ML-r2SCAN+rVV10 predicts that CuNiCoSnS<sub>4</sub> (#14) has a bulk modulus of 80 GPa.

ML-r2SCAN meta-GGA predicts that Zr<sub>6</sub>Al<sub>2</sub>Ga<sub>4</sub>CoPd<sub>5</sub>Au<sub>4</sub> (#139) has a bulk modulus of 148 GPa.

ML-r2SCAN meta-GGA predicts that La3Ti3Nb9Cd2O35 (P1) has a bulk modulus of 147 GPa.

ML-r2SCAN meta-GGA predicts that InMg<sub>9</sub>Cd<sub>2</sub> (#141) has a bulk modulus of 44.0 GPa.